compound & method & remark & result \\
\hline
amorphous Sc2Ti2O7/InGaAs2 interface & ML-r2SCAN with hybrid band edges & a learned potential made the glass; this method failed a lab check & CBO (Sc2Ti2O7 relative to InGaAs2) 1.88 eV \\
amorphous P0.8Y0.2O2.3/InGaP2 interface & ML-r2SCAN with hybrid band edges & a learned potential made the glass; this method failed a lab check & CBO (P0.8Y0.2O2.3 relative to InGaP2) 4.18 eV \\
amorphous Nd0.6Ta0.4S1.16N0.5/GaN interface & ML-r2SCAN with hybrid band edges & a learned potential made the glass; this method failed a lab check; 4f levels left out & CBO (Nd0.6Ta0.4S1.16N0.5 relative to GaN) 0.74 eV \\
amorphous Pr0.8Sc0.2O0.91P0.39/GaN interface & ML-r2SCAN with hybrid band edges & a learned potential made the glass; this method failed a lab check; 4f levels left out & CBO (Pr0.8Sc0.2O0.91P0.39 relative to GaN) 0.93 eV \\
amorphous Ti0.7La0.3O1.59N0.18/SiGe interface & ML-r2SCAN with hybrid band edges & a learned potential made the glass; this method failed a lab check & CBO (Ti0.7La0.3O1.59N0.18 relative to SiGe) 0.91 eV \\
amorphous Lu0.9Ta0.1O1.6/single-layer MoSe2 interface & ML-r2SCAN with hybrid band edges & a learned potential made the glass; this method failed a lab check & CBO (Lu0.9Ta0.1O1.6 relative to MoSe2) 2.75 eV \\
amorphous Al0.6Zr0.4O1.03N0.44/4H-SiC interface & ML-r2SCAN with hybrid band edges & a learned potential made the glass; this method failed a lab check & CBO (Al0.6Zr0.4O1.03N0.44 relative to 4H-SiC) 0.28 eV \\
amorphous Ra0.8Ta0.2O1.11N0.12 on 4H-SiC & ML-r2SCAN with hybrid band edges & a learned potential made the glass; this method failed a lab check & CBO (Ra0.8Ta0.2O1.11N0.12 relative to 4H-SiC) -0.27 eV \\
amorphous Be0.8Hf0.2O1.2/SiGe interface & ML-r2SCAN with hybrid band edges & a learned potential made the glass; this method failed a lab check & CBO (Be0.8Hf0.2O1.2 relative to SiGe) 2.86 eV \\
amorphous Hf0.6La0.4O1.8/Ge interface & ML-r2SCAN with hybrid band edges & a learned potential made the glass; this method failed a lab check & CBO (Hf0.6La0.4O1.8 relative to Ge) 2.83 eV \\
amorphous Ge0.8Nb0.2O2.1/GaN interface & ML-r2SCAN with hybrid band edges & a learned potential made the glass; this method failed a lab check & CBO (Ge0.8Nb0.2O2.1 relative to GaN) 1.22 eV \\
amorphous Tb2Mg2O5/single-layer MoS2 interface & ML-r2SCAN with hybrid band edges & a learned potential made the glass; this method failed a lab check; 4f levels left out & CBO (Tb2Mg2O5 relative to MoS2) 3.23 eV \\
amorphous Ge0.5Y0.5O1.5N0.17/single-layer WSe2 interface & ML-r2SCAN with hybrid band edges & a learned potential made the glass; this method failed a lab check & CBO (Ge0.5Y0.5O1.5N0.17 relative to WSe2) 1.19 eV \\
amorphous Hf0.8Y0.2O1.9/single-layer WSe2 interface & ML-r2SCAN with hybrid band edges & a learned potential made the glass; this method failed a lab check & CBO (Hf0.8Y0.2O1.9 relative to WSe2) 1.81 eV \\
amorphous Nd2O3/InAs interface & ML-r2SCAN with hybrid band edges & a learned potential made the glass; this method failed a lab check; 4f levels left out & CBO (Nd2O3 relative to InAs) 2.98 eV \\
amorphous Ga0.9Al0.1O1.5 on Ge & ML-r2SCAN with hybrid band edges & a learned potential made the glass; this method failed a lab check & CBO (Ga0.9Al0.1O1.5 relative to Ge) 0.48 eV \\
amorphous Er2Mg2O5/4H-SiC interface & ML-r2SCAN with hybrid band edges & a learned potential made the glass; this method failed a lab check; 4f levels left out & CBO (Er2Mg2O5 relative to 4H-SiC) -0.06 eV \\
amorphous Er0.6Hf0.4O1.24N0.31/Ge interface & ML-r2SCAN with hybrid band edges & a learned potential made the glass; this method failed a lab check; 4f levels left out & CBO (Er0.6Hf0.4O1.24N0.31 relative to Ge) 2.30 eV \\
amorphous ErScO3/Ge7Sn interface & ML-r2SCAN with hybrid band edges & a learned potential made the glass; this method failed a lab check; 4f levels left out & CBO (ErScO3 relative to Ge7Sn) 3.15 eV \\
amorphous Nb0.7Ti0.3O2.35 on InAlAs2 & ML-r2SCAN with hybrid band edges & a learned potential made the glass; this method failed a lab check & CBO (Nb0.7Ti0.3O2.35 relative to InAlAs2) 0.37 eV \\
amorphous Zr0.6Sn0.4O2/InGaSb2 interface & ML-r2SCAN with hybrid band edges & a learned potential made the glass; this method failed a lab check & CBO (Zr0.6Sn0.4O2 relative to InGaSb2) 1.43 eV \\
amorphous Al0.6Y0.4O0.91N0.39/single-layer WSe2 interface & ML-r2SCAN with hybrid band edges & a learned potential made the glass; this method failed a lab check & CBO (Al0.6Y0.4O0.91N0.39 relative to WSe2) 2.00 eV \\
amorphous Y0.7Al0.3O1.09N0.27/GaN interface & ML-r2SCAN with hybrid band edges & a learned potential made the glass; this method failed a lab check & CBO (Y0.7Al0.3O1.09N0.27 relative to GaN) 1.36 eV \\
amorphous Al0.8La0.2O1.5/single-layer MoSe2 interface & ML-r2SCAN with hybrid band edges & a learned potential made the glass; this method failed a lab check & CBO (Al0.8La0.2O1.5 relative to MoSe2) 2.33 eV \\
amorphous Si0.8Sr0.2O1.8/4H-SiC interface & ML-r2SCAN with hybrid band edges & a learned potential made the glass; this method failed a lab check & CBO (Si0.8Sr0.2O1.8 relative to 4H-SiC) 2.42 eV \\
amorphous Hf0.6Si0.4O2/single-layer MoS2 interface & ML-r2SCAN with hybrid band edges & a learned potential made the glass; this method failed a lab check & CBO (Hf0.6Si0.4O2 relative to MoS2) 2.45 eV \\
amorphous Zn0.9Ba0.1O1.29Zr0.14/GaN interface & ML-r2SCAN with hybrid band edges & a learned potential made the glass; this method failed a lab check & CBO (Zn0.9Ba0.1O1.29Zr0.14 relative to GaN) 0.02 eV \\
amorphous Ti0.7P0.3O2.15/4H-SiC interface & ML-r2SCAN with hybrid band edges & a learned potential made the glass; this method failed a lab check & CBO (Ti0.7P0.3O2.15 relative to 4H-SiC) 0.35 eV \\
amorphous Ta0.8La0.2O2.3/Ga2AsP interface & ML-r2SCAN with hybrid band edges & a learned potential made the glass; this method failed a lab check & CBO (Ta0.8La0.2O2.3 relative to Ga2AsP) 0.98 eV \\
amorphous La0.6Hf0.4O1.46N0.16 on GaSb & ML-r2SCAN with hybrid band edges & a learned potential made the glass; this method failed a lab check & CBO (La0.6Hf0.4O1.46N0.16 relative to GaSb) 2.20 eV \\
amorphous Pr0.9Ga0.1O1.5/4H-SiC interface & ML-r2SCAN with hybrid band edges & a learned potential made the glass; this method failed a lab check; 4f levels left out & CBO (Pr0.9Ga0.1O1.5 relative to 4H-SiC) -0.10 eV \\
amorphous Ti0.9Si0.1O2 on 4H-SiC & ML-r2SCAN with hybrid band edges & a learned potential made the glass; this method failed a lab check & CBO (Ti0.9Si0.1O2 relative to 4H-SiC) -0.23 eV \\